ML estimates for known or invented materials (not first-principles results):

| crystal | symmetry | case | theory | remark | result |
|---|---|---|---|---|---|
| K2TeS4 | C2 | - | ML-r2SCAN+rVV10 | - | formation energy per atom -0.7 eV per atom |
| Pr | P6$_3$/mmc, hexagonal | isolated Hf solute atom | ML-r²SCAN | - | enthalpy of solution from the pure element 0.9 eV |
| In$_2$SrSe$_2$O$_2$ | Cccm, orthorhombic | - | ML-HSE06 | - | high-frequency dielectric constant ε$_∞$ 5.0 |
| NbPt2 on H-terminated diamond(001) | - | - | ML-r2SCAN with HSE06 band edges | this method failed a lab check | n-type SBH 4.9 eV |
| Y$_2$AsS | P4/nmm, tetragonal | (100) surface plane | ML-r²SCAN | - | work function φ 2.8 eV |
| CdBiO$_2$Cl | P2$_1$/m, monoclinic | (100) surface plane | ML-r2SCAN+D4 | - | E$_{vac}$ − E$_{VBM}$ 7.1 eV |
| Re(0001) in contact with CaWO$_4$(001) | - | - | ML-r2SCAN+rVV10 with HSE06 band edges | - | n-type SBH 1.4 eV |
| Sn on GaN(10-10) | - | - | ML-r2SCAN with HSE06 band edges | this method failed a lab check | n-type SBH 0.9 eV |
| Mg70NbSn2Se4 | C2/m | (20-1) surface | ML-r2SCAN+rVV10 | - | work function φ 3.7 eV |
| B$_3$AsO$_6$ | Imma, orthorhombic | - | ML-HSE06 | - | high-frequency dielectric constant ε$_∞$ 2.8 |
| fluorite-type NiSi$_2$(111)/orthorhombic YF$_3$(010) | - | - | ML-r2SCAN+rVV10 | this method failed a lab check | work per unit area to separate the interface into two free surfaces 0.4 J/m² |
| Hf | P63/mmc | dilute Ba solute | ML-r²SCAN | - | enthalpy of solution from the pure element 3.1 eV |